Q: What does ML-r²SCAN+rVV10 give for SrThP2 (R-3m, No. 166)?
A: The average electron effective mass is 0.30 m0.

Q: What does ML-DFT (r2SCAN) give for Ba2NaTaS8 (P21)?
A: The average electron effective mass is 1.91 m0.

Q: What does ML-r²SCAN+rVV10 give for ReCl4 (Pbca, No. 61)?
A: The average electron effective mass is 15.6 m0.

Q: What does ML-DFT (r2SCAN) give for Cs3KSc4Po8 (Cm, No. 8)?
A: The average electron effective mass is 0.88 m0.

Q: What does ML-DFT (r2SCAN) give for MgCu3Se2O10 (C2/m, No. 12)?
A: The average electron effective mass is 7.6 m0.

Task: estimate the ML-r²SCAN+rVV10 result for C12H13NO8 (P-1).
Answer: average electron effective mass 6.9 m0

Q: What does ML-DFT (r2SCAN) give for LaAg2BiO2S2 (P4mm, No. 99)?
A: The average electron effective mass is 0.270 m0.

Q: What does ML-r²SCAN+rVV10 give for Sr8Li3Ti2N9 (P-1)?
A: The average electron effective mass is 0.54 m0.

Task: estimate the ML-r²SCAN+rVV10 result for C4H10WN8O6 (P-1, No. 2).
Answer: average electron effective mass 11.7 m0

Task: estimate the ML-r²SCAN+U result for Ca2NiIrO6 (P2_1/c, No. 14).
Answer: average electron effective mass 4.3 m0

Q: What does ML-r²SCAN+rVV10 give for SrZn2Cd3PBr3Cl6 (C2/c)?
A: The average electron effective mass is 0.36 m0.

Task: estimate the ML-DFT (r2SCAN) result for Ce2ThSe6O18 (P3).
Answer: average electron effective mass 48 m0

Q: What does ML-r²SCAN+U give for Sr2MnO4 (Pbam, No. 55)?
A: The average electron effective mass is 2.17 m0.

Q: What does ML-DFT (r2SCAN) give for Co4RuO6 (R-3c, No. 167)?
A: The average electron effective mass is 5.6 m0.

Task: estimate the ML-DFT (r2SCAN) result for Fr2RbRhF6 (Fm-3m).
Answer: average electron effective mass 3.0 m0

Task: estimate the ML-r²SCAN+rVV10 result for NaLaIn2Br6 (R3).
Answer: average electron effective mass 15.2 m0

Task: estimate the ML-r²SCAN+U+rVV10 result for CaFe2I4Cl4 (Imm2, No. 44).
Answer: average electron effective mass 13.5 m0

Task: estimate the ML-HSE06 with spin-orbit coupling where it matters, over all directions result for Cd3Cr9S16 (P-4m2) (carriers: both).
Answer: average electron effective mass 0.67 m0

Task: estimate the ML-DFT (r2SCAN) result for In5O5(OH)Cl4 (Cmc2_1, No. 36).
Answer: average electron effective mass 0.32 m0

Task: estimate the ML-r²SCAN+U result for V8O9 (R-3c).
Answer: average electron effective mass 7.1 m0

Q: What does ML-DFT (r2SCAN) give for YScNpO6 (P-31c, No. 163)?
A: The average electron effective mass is 21.0 m0.

Q: What does ML-r²SCAN+U give for CuLuF5 (C2/c)?
A: The average electron effective mass is 19.1 m0.

Q: What does ML-DFT (r2SCAN) give for Sr4HfN4 (P-1)?
A: The average electron effective mass is 0.40 m0.

Q: What does ML-r²SCAN+rVV10 give for Li2SrGeSe4 (P1, No. 1)?
A: The average electron effective mass is 0.63 m0.

Q: What does ML-r²SCAN+rVV10 give for C16H15AsOS (P1, No. 1)?
A: The average electron effective mass is 5.2 m0.

Q: What does ML-DFT (r2SCAN) give for Ag4BiSb3Te2Se6 (P-31m)?
A: The average electron effective mass is 0.175 m0.

Q: What does ML-r²SCAN, over all directions give for Mg2ZnAs2S6 (P2_1/c, No. 14)?
A: The average electron effective mass is 0.85 m0.

Task: estimate the ML-r²SCAN+rVV10 result for Cs4MgF6 (R-3c, No. 167).
Answer: average electron effective mass 0.46 m0

Q: What does ML-r²SCAN+rVV10 give for Tl4TiO4 (I-4, No. 82)?
A: The average electron effective mass is 0.67 m0.

Task: estimate the ML-r²SCAN+rVV10 result for BeIn2Br4 (P2_1/m, No. 11).
Answer: average electron effective mass 0.55 m0

Task: estimate the ML-r²SCAN+rVV10 result for C4H9AgO7 (P-1, No. 2).
Answer: average electron effective mass 4.6 m0

Task: estimate the ML-HSE06 with spin-orbit coupling where it matters, over all directions result for Ag3Sn2Hf3P6 (I-43m, No. 217) (carriers: electrons).
Answer: average electron effective mass 0.40 m0